Estimated by a model fitted to DFT

Formula	Method	Remark	Work of separation [J/m²]
cubic ErSb(100)/rhombohedral KLaS₂(101̄4) interface	ML-r2SCAN+rVV10	this method failed a lab check: work of separation	0.97
hexagonal Sc₅Si₃(0001)/cubic Co₂MnSi(111) interface	ML-r2SCAN+rVV10	-	3.92
Fm-3m InTe(111) on Pmn21 Cu2HgSiS4(010)	ML-r2SCAN+rVV10	this method failed a lab check: work of separation	0.38
P4/mbm Nb3Si2(100) on P6/mmm MgB2(10-10)	ML-r2SCAN+rVV10	-	4.47